Surrogate-model predictions

According to surrogate HSE06, the nearest-neighbour configuration of one C atom in place of a host Ga atom and Ag on the Ga sublattice in wurtzite GaN has a binding energy associated with Ag_Ga(-2) + C_Ga(+1) → Ag_Ga–C_Ga(-1) of 1.58 eV.
At the ML-estimated DFT-HSE06 level, interstitial vanadium neighboring a carbon antisite on the silicon site in 3C-SiC shows a complex binding energy (C_Si⁰ + vanadiumᵢ⁰ ⇌ (C_Si-vanadiumᵢ)⁰, positive if bound) of 1.94 eV.
According to surrogate HSE06, the Hf monovacancy immediately neighbouring substitutional Be on the Hf site in monoclinic HfO2 has a charge-conserving binding energy for Be_Hf(-2) + v_Hf(-3) → Be_Hf–v_Hf(-5) of 0.03 eV.
At the ML-predicted HSE06 level, a Be atom occupying a Sc site paired with a Lu atom occupying a Sc site in bixbyite Sc2O3 shows a binding energy (Fermi level at the conduction band's bottom) of 0.17 eV.